# Machine-learning estimates for known or invented materials

Calculations on TiAl3(001) [I4/mmm] covered by SrTiO3(100) [Pm-3m] with ML-r2SCAN+rVV10 (remark: this method failed a lab check) yield a work of separation of 2.70 J/m².
With ML-r2SCAN+rVV10, we obtain for MgTe2(100) [Pa-3] covered by TaIrTe4(001) [Pmn21] (remark: this method failed a lab check) a work of separation of 0.24 J/m².
Calculations on InNbO4(11-1) [P2/c] covered by Y3Ge4(001) [Cmcm], coincidence cell 2 with ML-r2SCAN+rVV10 (remark: this method failed a lab check) yield a work of separation of 1.77 J/m².
Calculations on I4/mmm Sr2TiO4(001) on I-43d Th3P4(100) with ML-r2SCAN+rVV10 (remark: this method failed a lab check) yield a work of separation of 1.18 J/m².
Calculations on BeAl2O4(010) [Pnma] covered by KAuO2(011) [Pmmm] with ML-r2SCAN+rVV10 (remark: this method failed a lab check) yield a work of separation of 1.08 J/m².
With ML-r2SCAN+rVV10, we obtain for P-6m2 MoP(10-11) on P63/mmc Ru(0001) (remark: this method failed a lab check) a work of separation of 4.71 J/m².
With ML-r2SCAN+rVV10, we obtain for F-43m ZnTe(110) on I41md NbAs(001) (remark: this method failed a lab check) a work of separation of 2.26 J/m².
Calculations on Ge(100) [Fd-3m] covered by Ni(111) [Fm-3m], coincidence cell 2 with ML-r2SCAN+rVV10 (remark: this method failed a lab check) yield a work of separation of 2.83 J/m².
With ML-r2SCAN+rVV10, we obtain for P4/nmm LaOBr(001) on R-3m KBiS2(10-14) (remark: this method failed a lab check) a work of separation of 0.29 J/m².
Calculations on NaI(100) [Fm-3m] covered by RuS2(100) [Pa-3] with ML-r2SCAN+rVV10 (remark: this method failed a lab check) yield a work of separation of 0.54 J/m².
With ML-r2SCAN+rVV10, we obtain for Ta2Se3(10-1) [P21/m] covered by Ca2Ge(100) [Pnma] (remark: this method failed a lab check) a work of separation of 1.03 J/m².
Calculations on Pt(111) [Fm-3m] covered by RbDyS2(11-20) [R-3m] with ML-r2SCAN+rVV10 (remark: this method failed a lab check) yield a work of separation of 1.72 J/m².
With ML-r2SCAN+rVV10, we obtain for Ag2GeO3(011) [P212121] covered by MoTe2(0001) [P63/mmc] (remark: this method failed a lab check) a work of separation of 0.64 J/m².
Calculations on Bi2Te3(0001) [R-3m] covered by K2PtCl4(100) [P4/mmm] with ML-r2SCAN+rVV10 (remark: this method failed a lab check) yield a work of separation of 0.14 J/m².
Calculations on Bi2Se3(0001) [R-3m] covered by NdTe(100) [Fm-3m] with ML-r2SCAN+rVV10 (remark: this method failed a lab check) yield a work of separation of 0.89 J/m².
Calculations on Ru(10-10) [P63/mmc] covered by V8N(110) [P42/mnm] with ML-r2SCAN+rVV10 (remark: this method failed a lab check) yield a work of separation of 6.21 J/m².